Machine-learning estimates, not calculations

ML-estimated HSE run on rhombohedral lanthanum aluminum oxide (#167), N-Fe pair (Nᵢ–Feᵢ) finished: E_b ((Feᵢ–Nᵢ)[4+] formed from Feᵢ[3+] + Nᵢ[+], positive = bound) = 0.26 eV
surrogate HSE run on zinc-blende CdTe (F-43m), Be on Cd's site next to interstitial N finished: E_b (Fermi level in the middle of the gap, positive = bound) = 0.39 eV
ML-predicted HSE run on HZO (#7), Ta-In pair (TaHf–InHf), an ordered alloy finished: E_b ((In_Hf–Ta_Hf)[0] formed from In_Hf[-] + Ta_Hf[+], positive = bound) = 0.24 eV
ML-estimated HSE run on α-stannous oxide (#129), Na-Mn pair (NaSn–MnSn) finished: E_b (Fermi level in the middle of the gap, positive = bound) = 0.29 eV
ML-HSE run on carbon (#227), Mn-C pair (Mnᵢ–Cᵢ) finished: E_b (Fermi level at the valence band maximum, positive = bound) = 2.47 eV
ML-estimated HSE run on hafnium dioxide (#29), F-Na pair (Fᵢ–Na_Hf) finished: E_b ((Na_Hf–Fᵢ)[-] formed from Na_Hf[-] + Fᵢ[0], positive = bound) = 1.62 eV
ML-predicted HSE run on α-quartz GeO2 (P3121), B on Ge's site next to Sr on Ge's site finished: E_b ((B_Ge–Sr_Ge)[3-] formed from B_Ge[-] + Sr_Ge[2-], positive = bound) = -0.63 eV
ML-estimated HSE run on 4H-silicon carbide, O-Pt pair (Oᵢ–Pt_Si) finished: E_b ((Pt_Si–Oᵢ)[0] formed from Pt_Si[0] + Oᵢ[0], positive = bound) = 1.06 eV
ML-estimated HSE run on beta-Ga2O3 (C2/m), As on Ga's site next to Ta on Ga's site finished: E_b ((As_Ga–Ta_Ga)[2+] formed from As_Ga[0] + Ta_Ga[2+], positive = bound) = 0.38 eV
estimated HSE run on ceria (CeO2) (Fm-3m), Ti on Ce's site next to Ti on Ce's site finished: E_b ((Ti_Ce–Ti_Ce)[-] formed from Ti_Ce[-] + Ti_Ce[0], positive = bound) = 0.39 eV
estimated HSE run on cubic yttrium(III) oxide, Li-C pair (Liᵢ–C_Y) finished: E_b (neutral pair from neutral constituents, positive = bound) = 3.03 eV
ML-estimated HSE run on molybdenite (molybdenum(IV) sulfide) (#194), Y-Se pair (YMo–SeS) finished: E_b ((Se_S–Y_Mo)[2-] formed from Se_S[0] + Y_Mo[2-], positive = bound) = -0.03 eV
ML-HSE run on corundum (aluminium oxide), O-Li pair (Oᵢ–Liᵢ) finished: E_b ((Liᵢ–Oᵢ)[+] formed from Liᵢ[+] + Oᵢ[0], positive = bound) = 0.33 eV
ML-HSE run on sphalerite zinc telluride, Sn-Fe pair (SnZn–FeZn) finished: E_b ((Fe_Zn–Sn_Zn)[2+] formed from Fe_Zn[0] + Sn_Zn[2+], positive = bound) = 0.11 eV
ML-predicted HSE run on zinc-blende ZnSe (#216), C-Al pair (CSe–AlZn) finished: E_b (neutral pair from neutral constituents, positive = bound) = 2.69 eV
surrogate HSE run on tetragonal strontium titanium oxide, N-La pair (NO–LaSr) finished: E_b (Fermi level in the middle of the gap, positive = bound) = -0.1 eV
ML-estimated HSE run on wurtzite GaN (P63mc), P on N's site next to interstitial Cr finished: E_b ((P_N–Crᵢ)[+] formed from P_N[0] + Crᵢ[+], positive = bound) = 0.32 eV
ML-predicted HSE run on fluorite calcium fluoride, Ti-C pair (TiCa–CF) finished: E_b ((C_F–Ti_Ca)[4+] formed from C_F[2+] + Ti_Ca[2+], positive = bound) = 0.25 eV
surrogate HSE run on β-silicon nitride (#176), Na-C pair (NaSi–CN) finished: E_b (Fermi level at the conduction band minimum, positive = bound) = -2.25 eV
surrogate HSE run on cubic boron arsenide, vacancy-Ta pair (VB–TaB) finished: E_b (Fermi level at the conduction band minimum, positive = bound) = 1.56 eV
surrogate HSE run on monoclinic zirconium oxide, Ta-Fe pair (TaZr–FeZr) finished: E_b ((Fe_Zr–Ta_Zr)[+] formed from Fe_Zr[0] + Ta_Zr[+], positive = bound) = 0.1 eV
ML-estimated HSE run on zinc-blende InP (F-43m), C on In's site next to La on In's site finished: E_b (neutral pair from neutral constituents, positive = bound) = 0.48 eV
ML-estimated HSE run on dicopper oxide (#224), N-Mo pair (NO–MoCu) finished: E_b (Fermi level at the valence band maximum, positive = bound) = 0.38 eV
ML-HSE run on zinc-blende gallium(III) arsenide, Zr-B pair (ZrGa–BGa) finished: E_b (neutral pair from neutral constituents, positive = bound) = 0.03 eV
ML-HSE run on periclase (magnesia), Nb-B pair (NbMg–BMg) finished: E_b ((B_Mg–Nb_Mg)[2-] formed from B_Mg[2-] + Nb_Mg[0], positive = bound) = 1.79 eV
ML-estimated HSE run on wurtzite AlN (P63mc), Mn on Al's site next to a vacancy of Al finished: E_b (neutral pair from neutral constituents, positive = bound) = 0.72 eV
ML-HSE run on zinc-blende SiGe (F-43m), vacancy of Ge next to interstitial Mn, an ordered alloy finished: E_b ((V_Ge–Mnᵢ)[+] formed from V_Ge[0] + Mnᵢ[+], positive = bound) = 2.25 eV
estimated HSE run on diamond-cubic germanium, Bi–vacancy pair (VGe–BiGe) finished: E_b ((Bi_Ge–V_Ge)[3-] formed from Bi_Ge[+] + V_Ge[4-], positive = bound) = 1.75 eV
ML-estimated HSE run on disilicon dinitride oxide (#36), N-Ca pair (NO–CaSi) finished: E_b ((Ca_Si–N_O)[0] formed from Ca_Si[0] + N_O[0], positive = bound) = 1.57 eV
ML-estimated HSE run on zirconium orthosilicate (#141), Mn-Be pair (Mnᵢ–Be_Zr) finished: E_b ((Be_Zr–Mnᵢ)[3+] formed from Be_Zr[0] + Mnᵢ[3+], positive = bound) = 3.62 eV
ML-HSE run on bixbyite indium sesquioxide (#206), Si-S pair (SiIn–SO) finished: E_b ((S_O–Si_In)[3+] formed from S_O[2+] + Si_In[+], positive = bound) = 0.49 eV
estimated HSE run on zinc-blende gallium antimonide (#216), N-Y pair (Nᵢ–Y_Ga) finished: E_b ((Y_Ga–Nᵢ)[-] formed from Y_Ga[0] + Nᵢ[-], positive = bound) = 0.3 eV